Task: estimate the ML-HSE06 + spin-orbit coupling result for the Ge0.25Si0.75/Ge0.6875Si0.3125 heterojunction grown on Si0.875Ge0.125(001) (remark: this method failed a lab check).
Answer: barrier height for electrons going from the first layer to the second layer 0.2 eV